Rough figures, taken from calculations and perturbed at random

We ran approximate DFT (r2SCAN) on vanadium migration by the interstitial mechanism in Ge [Fd-3m] (diamond-cubic, charge +1, unpaired electrons: 4) and found that its E_m (3D) is 0.96 eV.

When O_i in NiSi2 [Fm-3m] (fluorite-type) is calculated with approximate r2SCAN, the migration barrier (in all three dimensions) is 0.8 eV.

When vacancy-mediated Re diffusion in Ni [Fm-3m] (fcc, on Ni's site, paired with a vacancy of Ni) is calculated with approximate r2SCAN, the long-range migration barrier (in all three dimensions) is 2.33 eV.

When interstitial In atoms, q = +1 in BeO (wurtzite) is calculated with approximate HSE06, the hopping barrier for long-range diffusion (in all three dimensions) is 2.56 eV.

We ran approximate HSE06 on Ga migration by the interstitial mechanism in Cu2O [Pn-3m] (cuprite, charge +1) and found that its activation energy for migration (in all three dimensions) is 1.07 eV.

When the -1 state of As atom at an interstitial site in wurtzite GaN is calculated with approximate r2SCAN (remark: In r2SCAN a form with the displaced host atom further from the guest, or the host further rearranged, lies up to 0.3 eV below the lowest compact form), the long-range migration barrier (within the (0 0 1) plane) is 1.7 eV.

When Sn_B with a neighbouring V_B carrying total charge -2 in BN [F-43m] (zinc-blende) is calculated with approximate HSE06, the migration barrier (in all three dimensions) is 4.51 eV.

We ran approximate r2SCAN on Al interstitial with charge +3 in orthorhombic Si2N2O and found that its migration barrier (along [0 0 1]) is 0.74 eV.